These calculated values have been blurred a little, so none is exact

compound & space group & system & theory & 2D migration barrier in the (0 0 1) plane [eV] \\
\hline
GaN & P63mc & Al migration by the interstitial mechanism, wurtzite, charge +3 & approximate DFT (r2SCAN) & 1.4 \\